Estimated by a model fitted to DFT

compound; symmetry; system; functional; result
HfO2; Pca21; Mn on Hf's site next to Ti on Hf's site; estimated HSE06; binding energy (positive if they attract) (Mn_Hf(+1) + Ti_Hf(0) → Mn_Hf–Ti_Hf(+1)) 0.19 eV
2H-WSe2; P63/mmc; complex of phosphorus on the selenium site and a fluorine interstitial; estimated HSE06; neutral-state association energy 0.36 eV
α-BeO; -; B at a Be site paired with a Cl atom at an interstitial site; ML-estimated HSE06; binding energy of the -2 complex 1.51 eV
α-quartz SiO2; -; nearest-neighbour configuration of one Y atom in place of a host Si atom and substitutional Li on the Si site; ML-HSE06; binding energy of the -2 complex 1.37 eV
4H-SiC; P63mc; In_C-V_Si complex; ML-predicted HSE06; association energy for In_C(0) + v_Si(-1) → In_C–v_Si(-1) 4.64 eV
zinc-blende GaAs; F-43m; extra Cl atom between lattice sites and one Cr atom in an interstitial position side by side; estimated HSE06; binding energy (attraction positive) for Cl_i(-1) + Cr_i(0) → Cl_i–Cr_i(-1) 0.65 eV
bixbyite In2O3; -; Ag_In-Fe_In pair; ML-predicted HSE06; binding energy (positive if they attract) (Ag_In(+1) + Fe_In(+1) → Ag_In–Fe_In(+2)) 0.04 eV
ZrSiO4; I41/amd; nearest-neighbour configuration of Y at a site normally held by Zr and Cl at an interstitial site; estimated HSE06; binding energy in the neutral charge state 3.74 eV
monoclinic ZrO2; -; Ag-on-Zr substitution and Ti substituting for Zr side by side; surrogate HSE06; binding energy associated with Ag_Zr(-2) + Ti_Zr(0) → Ag_Zr–Ti_Zr(-2) 0.41 eV
monoclinic Ga2O3; -; Hf on Ga's site next to interstitial N; ML-HSE06; binding energy (positive if they attract) (Hf_Ga(+1) + N_i(-1) → Hf_Ga–N_i(0)) 1.04 eV
silicon; -; complex of bismuth in place of one silicon atom and an extra, interstitial chlorine atom; ML-estimated HSE06; binding energy with pair and constituents neutral 0.58 eV
HfSiO4; I41/amd; nearest-neighbour pair of an extra Fe atom between lattice sites and a vacancy left by a missing Hf atom; ML-estimated HSE06; association energy for v_Hf(-2) + Fe_i(+2) → v_Hf–Fe_i(0) 5.44 eV
Hf0.5Zr0.5O2 in hafnia's polar orthorhombic form, with Hf and Zr in alternate (001) planes; -; B on Zr's site next to interstitial Be; ML-HSE06; complex binding energy, B_Zr(-1) + Be_i(0) → B_Zr–Be_i(-1) 1.71 eV
β-Si3N4; -; single Ba atom replacing Si and the Al-on-Si substitution on neighbouring sites; surrogate HSE06; binding energy (positive if they attract) (between neutral defects) 1.05 eV
diamond; -; Lu on the C site paired with an O_C substitution; ML-HSE06; energy released by the reaction Lu_C(0) + O_C(0) → Lu_C–O_C(0) 5.42 eV
α-Al2O3; -; substitutional B on the Al site and one W atom in place of a host Al atom on neighbouring sites; ML-HSE06; binding energy of the -1 complex 0.9 eV
zinc-blende InP; F-43m; C_In-Si_P complex; surrogate HSE06; binding energy evaluated at the valence band's top 1.17 eV
diamond-cubic Ge; Fd-3m; complex of N on the Ge sublattice and an extra N atom between lattice sites at nearest-neighbour separation; ML-predicted HSE06; binding energy with the Fermi level at mid-gap 2.08 eV
zincite (ZnO); -; carbon atom occupying an oxygen site next to a vacant oxygen site; surrogate HSE06; E_B (neutral) 0.39 eV
wurtzite GaN; -; interstitial Be directly beside an interstitial Mn atom; ML-HSE06; energy released by the reaction Be_i(+2) + Mn_i(0) + 2 e⁻ → Be_i–Mn_i(0) 0.92 eV
C-type Y2O3; -; nearest-neighbor pair of a K interstitial and a missing O atom; estimated HSE06; neutral binding energy 1.07 eV
In0.5Ga0.5As, with In and Ga in alternate (001) planes (the real alloy is mostly random); -; I substituting for As and the Y-on-Ga substitution on neighbouring sites; estimated HSE06; fixed-charge binding energy (q = +2) 0.1 eV
rhombohedral LaAlO3; -; Li on Al's site next to Li on Al's site; ML-HSE06; binding energy associated with Li_Al(-1) + Li_Al(-1) → Li_Al–Li_Al(-2) 0.53 eV
tetragonal SrTiO3; I4/mcm; Na on the Sr sublattice and Co at an interstitial site side by side; ML-predicted HSE06; binding energy at E_F = mid-gap 0.34 eV
hexagonal La2O3; P-3m1; Te_O-Zr_La pair; ML-estimated HSE06; binding energy in the neutral charge state 0.91 eV
tetragonal rutile SnO2; -; extra Cr atom between lattice sites and the Sb-on-Sn substitution on neighbouring sites; surrogate HSE06; fixed-charge binding energy (q = +4) -1.16 eV
wurtzite AlN; P63mc; substitutional Na on the Al site adjacent to substitutional Ba on the Al site; surrogate HSE06; fixed-charge binding energy for Ba_Al(0) + Na_Al(0) → Ba_Al–Na_Al(0) 1.32 eV
bulk 2H-WS2; -; one Mo atom in place of a host W atom adjacent to the B-on-W substitution; surrogate HSE06; pair binding energy (B_W(-1) + Mo_W(0) → B_W–Mo_W(-1)) -0.06 eV
zinc-blende ZnS; -; first-neighbour pair formed by the Ga_Zn substitutional defect and S substituting for Zn; ML-estimated HSE06; binding energy with the Fermi level at the valence band's top -0.43 eV
InGaZnO4; P2/m; substitutional Be on the Ga sublattice next to W on the In site, an ordered alloy; estimated HSE06; binding energy (positive if they attract) (Be_Ga(-1) + W_In(+2) → Be_Ga–W_In(+1)) 0.71 eV
cubic BAs; F-43m; F substituting for As directly beside the H_i defect; ML-estimated HSE06; fixed-charge binding energy for F_As(0) + H_i(-1) → F_As–H_i(-1) 2.21 eV
rock-salt MgO; -; Y atom occupying a Mg site beside a Sc atom occupying a Mg site; ML-predicted HSE06; pair binding energy (Sc_Mg(0) + Y_Mg(0) → Sc_Mg–Y_Mg(0)) 0.6 eV